Machine-learning estimates, not calculations

Q: What does ML-r2SCAN+rVV10 give for the hexagonal YCu5(11-21)/tetragonal CoSn2(110) interface?
A: The work per unit area to separate the interface into two free surfaces is 2.48 J m⁻².

Q: What does ML-r2SCAN+rVV10 give for the hexagonal Be(0001)/cubic NaF(100) interface (remark: this method failed a lab check: work of separation)?
A: The work per unit area to separate the interface into two free surfaces is 0.31 J m⁻².

Task: estimate the ML-r2SCAN+rVV10 result for P6/mmm YCu5(10-10) on R-3c InF3(10-14) (remark: this method failed a lab check: work of separation).
Answer: work per unit area to separate the interface into two free surfaces 3.53 J m⁻²

Task: estimate the ML-r2SCAN+rVV10 result for F-43m InP(111)A on P-3m1 CaMg2Sb2(0001).
Answer: work per unit area to separate the interface into two free surfaces 0.94 J m⁻²

Q: What does ML-r2SCAN+rVV10 give for the B2 TiRe(110)/orthorhombic In4Te3(010) interface (remark: this method failed a lab check: work of separation)?
A: The work per unit area to separate the interface into two free surfaces is 1.55 J m⁻².

Task: estimate the ML-r2SCAN+rVV10 result for the rhombohedral NaNO3(0001)/hexagonal WSe2(0001) interface.
Answer: work per unit area to separate the interface into two free surfaces 0.2 J m⁻²

Task: estimate the ML-r2SCAN+rVV10 result for P21/m TaSe3(10-1) on Pm-3m TmIn3(100).
Answer: work per unit area to separate the interface into two free surfaces 1.17 J m⁻²

Task: estimate the ML-r2SCAN+rVV10 result for the cubic MgAl2O4(111)/monoclinic Ta2O5(100) interface.
Answer: work per unit area to separate the interface into two free surfaces 2.04 J m⁻²

Q: What does ML-r2SCAN+rVV10 give for the orthorhombic Hf3AlN(001)/tetragonal Mo5Si3(101) interface?
A: The work per unit area to separate the interface into two free surfaces is 4.27 J m⁻².

Q: What does ML-r2SCAN+rVV10 give for Pnma ZrPtGe(001) on Immm RbO(011) (remark: this method failed a lab check: work of separation)?
A: The work per unit area to separate the interface into two free surfaces is 0.6 J m⁻².

Task: estimate the ML-r2SCAN+rVV10 result for the perovskite NdScO3(100)/cubic AlAs(110) interface.
Answer: work per unit area to separate the interface into two free surfaces 1.97 J m⁻²

Q: What does ML-r2SCAN+rVV10 give for the antifluorite Rh2P(111)/cubic Ti2C(111) interface?
A: The work per unit area to separate the interface into two free surfaces is 4.61 J m⁻².

Q: What does ML-r2SCAN+rVV10 give for the tetragonal CrO2(100)/β-MoTe2(001) interface?
A: The work per unit area to separate the interface into two free surfaces is 0.56 J m⁻².

Q: What does ML-r2SCAN+rVV10 give for the α-Al(111)/tetragonal Ca3BN3(110) interface (remark: this method failed a lab check: work of separation)?
A: The work per unit area to separate the interface into two free surfaces is 1.22 J m⁻².

Q: What does ML-r2SCAN+rVV10 give for the δ-Ni2Si(101)/cubic PbSe(111) interface (remark: this method failed a lab check: work of separation)?
A: The work per unit area to separate the interface into two free surfaces is 1.27 J m⁻².

Task: estimate the ML-r2SCAN+rVV10 result for Fm-3m Cu(110) on Im-3m W(111).
Answer: work per unit area to separate the interface into two free surfaces 4.16 J m⁻²

Q: What does ML-r2SCAN+rVV10 give for Au(001) on SrMoO4(112) (scheelite structure) (remark: this method failed a lab check: a work of adhesion's change between two substrates)?
A: The reversible work per unit area to separate the interface into two free surfaces is 0.62 J m⁻².

Task: estimate the ML-r2SCAN+rVV10 result for the tetragonal Ga2Te5(101)/pyrochlore La2Zr2O7(110) interface.
Answer: work per unit area to separate the interface into two free surfaces 0.51 J m⁻²

Q: What does ML-r2SCAN+rVV10 give for Fm-3m SrSe(100) on P-4m2 AlInAs2(100) [zincblende (110)]?
A: The work per unit area to separate the interface into two free surfaces is 0.41 J m⁻².

Task: estimate the ML-r2SCAN+rVV10 result for Pnma NdRhO3(001) on Pm-3m KTaO3(110).
Answer: work per unit area to separate the interface into two free surfaces 2.64 J m⁻²

Q: What does ML-r2SCAN+rVV10 give for Co(0001) on a SrF2(111) (fluorite structure) substrate (remark: this method failed a lab check: a work of adhesion's change between two substrates)?
A: The reversible work per unit area to separate the interface into two free surfaces is 0.47 J m⁻².

Task: estimate the ML-r2SCAN+rVV10 result for Bi(0001) on Si-ended CoSi(111) (FeSi structure) (remark: this method has passed no lab check, and failed one on pairs that react).
Answer: reversible work per unit area to separate the interface into two free surfaces 1.44 J m⁻²

Task: estimate the ML-r2SCAN+rVV10 result for Zn(0001) on W-ended W2B(001) (CuAl2 structure) (remark: this method has passed no lab check, and failed one on pairs that react).
Answer: reversible work per unit area to separate the interface into two free surfaces 3.51 J m⁻²

Q: What does ML-r2SCAN+rVV10 give for Fddd TiGe2(001) on P63/mmc SrCuAs(11-20) (remark: this method failed a lab check: work of separation)?
A: The work per unit area to separate the interface into two free surfaces is 1.41 J m⁻².